Crystal & Space group & System & Theory & Remark & Result \\
\hline
amorphous Si95U5 oxynitride with 23% N & - & - & ML-HSE06 hybrid DFT & a learned potential made the glass & predicted bandgap with tail states 3.91 eV \\
amorphous Hf70Si17Nb13 oxide & - & - & ML-r²SCAN+rVV10 & a learned potential made the glass & Young's modulus 121 GPa \\
K₃GdO₃ & P-1, No. 2 & - & ML-r²SCAN+U & without LO-TO splitting & top zone-centre optical mode 517 cm^-1 \\
film of LaPd₃ on Ge(111) & - & - & ML-r²SCAN with HSE06 band edges & this method failed a lab check & E_c − E_F at the interface 0.59 eV \\
Na₃BaGe₃ (10-10) surface & P6₃/m, No. 176 & - & ML-r2SCAN meta-GGA & - & γ_surf 0.40 J m⁻² \\
Hf₁₅Zr₁₂Pd₁₂C & C2/m, No. 12 & - & ML-r2SCAN meta-GGA & - & E_f -0.51 eV atom⁻¹ \\
MgZnTe₂ & P-4m2, No. 115 & substitutional N on the Te site & an ML model of the study of a defect (r²SCAN+rVV10, against HSE06's band edges, with one trapped carrier's self-interaction removed) & further charges may be stable & formation energy of the defect with the Fermi level at mid-gap, under growth conditions that favour it 1.48 eV \\
Si₂Ag₂HgSe₃S₂ & Pm, No. 6 & - & ML-DD-r²SCANH with spin-orbit coupling & - & predicted E_g 1.91 eV \\